# Properties predicted by machine learning (not calculations)

phosphorus pentoxide in P212121, V_P center | ML-hybrid DFT (HSE06) (remark: further charges may be stable) | transition level above valence band (0/-1) 2.8 eV
ZnInAlO4 in Cmcm, Mg_In center | ML-hybrid DFT (HSE06) (remark: further charges may be stable) | transition level above valence band (0/-1) 0.7 eV
Sr4Sb2Se in Pbam, Se_Sb center | ML-DD-RSH-CAM (remark: further charges may be stable) | transition level above valence band (0/-1) 1.5 eV
TiAs2O7 in C2/c, Al on Ti's site | ML-r²SCAN with HSE06 band edges (remark: further charges may be stable) | transition level above valence band (0/-1) 1.2 eV
thorium oxysulfide in P4/nmm, N_S center | ML-hybrid DFT (HSE06) (remark: further charges may be stable) | transition level above valence band (0/-1) 0.8 eV
Ca2Al2Hf2O9 in Pbcn, Li_Ca center | ML-r²SCAN with HSE06 band edges (remark: further charges may be stable) | transition level above valence band (0/-1) 1.5 eV
Cu2MgGeSe2S2 in Pmn21, Cu vacancy | ML-r²SCAN with HSE06 band edges (remark: further charges may be stable) | transition level above valence band (0/-1) 0.1 eV
Be2AlCN in P-1, N_i center | ML-DD-RSH-CAM (remark: further charges may be stable) | transition level above valence band (0/-1) 1.5 eV
Rb3Mg2Zn3As8P3 in R3, C_P center | ML-r²SCAN with HSE06 band edges (remark: further charges may be stable) | transition level above valence band (0/-1) 0.3 eV
Pb2O3 in R-3, N on O's site | ML-hybrid DFT (HSE06) (remark: further charges may be stable) | transition level above valence band (0/-1) 1.0 eV
HfV2O7 in Pa-3, Si on V's site | ML-hybrid DFT (HSE06) (remark: further charges may be stable) | transition level above valence band (0/-1) 0.9 eV
GaBi3N4 in Pm, interstitial Bi | ML-r²SCAN with HSE06 band edges (remark: further charges may be stable) | transition level above valence band (0/-1) 1.2 eV